Estimates from a network trained on simulations for real and hypothetical materials (not simulated directly)

## Rb3CuO2F2 [Immm, #71], fluorine-on-rubidium antisite defect
ML-HSE06 results
remark: further charges may be stable
acceptor ionization energy (-/0): 1.33 eV

## Ru (0001) on a bixbyite-type Y2O3 (110) substrate
ML-r2SCAN+rVV10 with HSE06 band edges results
electron Schottky barrier: 2.41 eV